* Zn$_3$Al$_3$TaSi$_2$O$_{14}$ (P2$_1$/c): ML-r2SCAN electronic permittivity 3.13